Estimated by a model fitted to DFT

Compound	Theory	Remark	Ideal work of separation (W_sep) [J m⁻²]
cubic SrMg (110)/cubic Nb3Pt (110) junction	ML-predicted r2SCAN+rVV10	-	2.8
cubic RuAl (110)/orthorhombic CsS (011) junction	ML-predicted r2SCAN+rVV10	this method failed a lab check: work of separation	1.3